titanite-type CaAlTaO5, missing Ta atom, at the chemical potential limit most favorable to the defect by ML-r2SCAN with HSE06 band edges (remark: further charges may be stable) => formation energy with Fermi level in mid gap 6.06 eV
NiZn3Si2 (P-4m2), (110) surface plane by ML-r2SCAN meta-GGA => work function 4.60 eV